# Values estimated by a neural network for known or invented materials

an ML model of the study of adsorption in HSE06+D4 (starting from r²SCAN's structures) gives the Ni1 Th1 Zn2(1 1 2) surface (Cmcm, orthorhombic) a HSE06-D4 adsorption energy of HCOO of -3.26 eV.
ML-r²SCAN+rVV10 with HSE06 band edges predicts that As(0001) (R-3m) on top of CdSe(110) (F-43m) (remark: this method failed a lab check) has an electron barrier height of -0.01 eV.
ML-r²SCAN gives Hf1 K2 Mg1 S3 Se1 (Cm, monoclinic) a shear elastic modulus of 27.1 GPa.
ML-r²SCAN gives the N2 Si1 Sr1(1 1 0) surface (C2/c, monoclinic) an IP of 2.66 eV.
ML-r²SCAN predicts that Mn in Mo at 900 K has an intergranular segregation free energy of -0.37 eV.
ML-r²SCAN predicts that the (010) surface of Ta5Si3Al (Pnma) has an E<sub>vac</sub> − E<sub>F</sub> of 4.59 eV.
ML-r²SCAN+rVV10 predicts that Cr3 Ge3 Mn1 O20 U1 (P2<sub>1</sub>/m, monoclinic) has a predicted electronic band gap of 1.61 eV.
ML-r²SCAN predicts that an amorphous SiO<sub>2</sub>/HfO<sub>2</sub> gate stack with 50% Ag–50% Tl oxide dipole layer (remark: a learned potential made the glass; this method failed a lab check; the HfO2 is largely crystalline) has a ΔV<sub>th</sub> of -1.009 V.
ML-r²SCAN gives amorphous Al<sub>2</sub>O<sub>3</sub> with a Sn<sub>3</sub>Zn overlayer (remark: a learned potential made the glass; this method failed a lab check) a WF_eff of 4.22 eV.
ML-r²SCAN+rVV10 predicts that Sc5Se5S3 (P21) has a shear elastic modulus of 29.3 GPa.
ML-r²SCAN gives the (101) surface of ScNb3N6 (P21/m) a γ<sub>surf</sub> of 1.10 J m-2.
ML-r²SCAN predicts that β-Ga<sub>2</sub>O<sub>3</sub>(100) contacted by Ca<sub>5</sub>Au<sub>3</sub> has an interface energy of -3.21 J m-2.